At the ML-r²SCAN+rVV10 level, Ge₁₅H₁₇N₃O₂S (space group No. 2) shows an effective mass of electrons of 1.35 m_0.